{"compound": "Pb2CuUO6", "space_group": "P21/c", "method": "ML-r²SCAN with spin–orbit coupling", "SOC-induced valence-band spin splitting [meV]": 0.00}
{"compound": "CsKHgCl4", "space_group": "P21/m", "method": "ML-r²SCAN with spin–orbit coupling", "SOC-induced valence-band spin splitting [meV]": 0.00}
{"compound": "K₃NaBe₂H₈", "space_group": "P-3m1", "method": "ML-r²SCAN with spin–orbit coupling", "SOC-induced valence-band spin splitting [meV]": 0.00}
{"compound": "CsNa₂BaCl₅", "space_group": "P4/mmm", "method": "ML-r²SCAN with spin–orbit coupling", "SOC-induced valence-band spin splitting [meV]": 0.00}
{"compound": "Rb2VSi3Ni", "space_group": "F-43m", "method": "ML-r²SCAN with spin–orbit coupling", "SOC-induced valence-band spin splitting [meV]": 0.00}
{"compound": "NaAg₂AsS₄", "space_group": "I-42m", "method": "ML-r²SCAN with spin–orbit coupling", "SOC-induced valence-band spin splitting [meV]": 0.41}
{"compound": "Ho₃ScAl₂O₉", "space_group": "P-3m1", "method": "ML-r²SCAN with spin–orbit coupling", "SOC-induced valence-band spin splitting [meV]": 0.00}
{"compound": "YTaS₄", "space_group": "Cmc2₁", "method": "ML-r²SCAN with spin–orbit coupling", "SOC-induced valence-band spin splitting [meV]": 0.37}